| compound | method | remark | result |
|---|---|---|---|
| amorphous Si0.8Al0.2O1.9 on monolayer MoSe2 | ML-r2SCAN with hybrid band edges | a learned potential made the glass; this method failed a lab check | conduction-band offset ΔE_c (Si₀.₈Al₀.₂O₁.₉ relative to MoSe₂) 2.4 eV |
| a-SiO₁.₇₁N₀.₁₉/GaAs interface | ML-r2SCAN with hybrid band edges | a learned potential made the glass; this method failed a lab check | conduction-band offset ΔE_c (Si₁O₁.₇₁N₀.₁₉ relative to GaAs) 3.7 eV |
| amorphous B0.6Ti0.4O1.46N0.16 on 4H-SiC | ML-r2SCAN with hybrid band edges | a learned potential made the glass; this method failed a lab check | conduction-band offset ΔE_c (B₀.₆Ti₀.₄O₁.₄₆N₀.₁₆ relative to 4H-SiC) 0.4 eV |
| amorphous Mg2Ta2O7 on GaN | ML-r2SCAN with hybrid band edges | a learned potential made the glass; this method failed a lab check | conduction-band offset ΔE_c (Mg₂Ta₂O₇ relative to GaN) 1.7 eV |
| a-Fe₀.₈In₀.₂O₁.₅/4H-SiC interface | ML-r2SCAN with hybrid band edges | a learned potential made the glass; this method failed a lab check | conduction-band offset ΔE_c (Fe₀.₈In₀.₂O₁.₅ relative to 4H-SiC) -0.7 eV |
| a-Y₀.₆Dy₀.₄O₁.₂₉P₀.₁₄/GaN interface | ML-r2SCAN with hybrid band edges | a learned potential made the glass; this method failed a lab check; 4f levels left out | conduction-band offset ΔE_c (Y₀.₆Dy₀.₄O₁.₂₉P₀.₁₄ relative to GaN) 1.4 eV |
| amorphous B1O0.91N0.39 on 4H-SiC | ML-r2SCAN with hybrid band edges | a learned potential made the glass; this method failed a lab check | conduction-band offset ΔE_c (B₁O₀.₉₁N₀.₃₉ relative to 4H-SiC) 3.4 eV |
| amorphous SmTaO4 on InP | ML-r2SCAN with hybrid band edges | a learned potential made the glass; this method failed a lab check; 4f levels left out | conduction-band offset ΔE_c (SmTaO₄ relative to InP) 2.3 eV |